Machine-learning estimates, not calculations

{"compound": "R-3m NaInS2(10-14) covered by Fm-3m HoN(100)", "method": "estimated r²SCAN+rVV10", "work of interfacial separation [J/m²]": 0.6}
{"compound": "R3m MoS2(0001) covered by P63/mmc TaS2(0001)", "method": "estimated r²SCAN+rVV10", "remark": "this method failed a lab check: work of separation", "work of interfacial separation [J/m²]": 0.4}
{"compound": "P63/mmc MnTe(0001) covered by Fm-3m Fe3Al(111)", "method": "estimated r²SCAN+rVV10", "remark": "this method failed a lab check: work of separation", "work of interfacial separation [J/m²]": 1.6}
{"compound": "Fm-3m Li2O(111) covered by Pbcn V2C(010)", "method": "estimated r²SCAN+rVV10", "remark": "this method failed a lab check: work of separation", "work of interfacial separation [J/m²]": 1.5}
{"compound": "Au(001)/RuB2(110)", "method": "estimated r²SCAN+rVV10", "remark": "this method has passed no lab check, and failed one on pairs that react", "work of separation (WoS) [J/m²]": 2.9}
{"compound": "Pm-3n V3Ge(110) on Fm-3m HfN(100)", "method": "estimated r²SCAN+rVV10", "work of interfacial separation [J/m²]": 4.4}
{"compound": "P213 RuGe(110) covered by Pnma FeB(210)", "method": "estimated r²SCAN+rVV10", "remark": "this method failed a lab check: work of separation", "work of interfacial separation [J/m²]": 2.8}
{"compound": "C2/c V2Se9(110) covered by P63/mmc Tc(0001)", "method": "estimated r²SCAN+rVV10", "remark": "this method failed a lab check: work of separation", "work of interfacial separation [J/m²]": 2.5}